Te₅WS₂ [#145], (11-28) surface plane
functional: ML-r2SCAN+rVV10
ionization energy: 4.91 eV

yttrium magnesium hydride Y₃MgH [#221]
functional: ML-r2SCAN
electrical resistivity at 300 K: 78 micro-ohm cm

Cs3PtP2 [C2/c]
functional: ML-r2SCAN+rVV10
predicted band-gap energy: 0.00 eV

hexagonal NiSb(0001)/rhombohedral NaInS₂(10-14)
functional: ML-r2SCAN+rVV10 with HSE06 band edges
remark: this method failed a lab check
electron barrier height: 0.41 eV

Pd2TiIn [Fm-3m], (331) surface
functional: ML-r2SCAN
vacuum work function: 4.32 eV

tungsten zirconium indium boride WZrInB₃ [#166]
functional: ML-r2SCAN
bulk elastic modulus: 164 GPa

InAs/InGaAs (12.5% In) heterojunction (substrate: InAs(001))
functional: ML-HSE06+SOC
remark: this method failed a lab check
valence band offset Ev(InAs) − Ev(In₀.₁₂₅Ga₀.₈₇₅As): -0.29 eV

Cs2BeGaHgO4 [P-1]
functional: ML-r2SCAN
shear modulus G: 13.1 GPa